Estimates from a network trained on simulations for possibly hypothetical materials:

When the HfRh–gallium antimonide (001) interface is calculated with ML-DFT-r2SCAN, the γ_int is 0.42 J/m2.